Surrogate-model predictions

Crystal  Space group  Case  Functional  Migration enthalpy [eV]
TiO2  I41/amd  Ga migration by the interstitial mechanism, anatase, charge +1  surrogate r2SCAN  0.98